## orthorhombic AlNOF4 (No. 59)
ML-HSE results
estimated band gap: 4.4 eV

## cubic Gd3AlN (No. 221)
ML-r²SCAN results
phonon-limited resistivity at 300 K: 42 μΩ cm

## NiGa2Se4 (P-3m1)
ML-r²SCAN+rVV10 results
bulk modulus: 40 GPa

## orthorhombic ordered Ta1.5Nb0.5InC (No. 63)
ML-r²SCAN results
bulk modulus: 177 GPa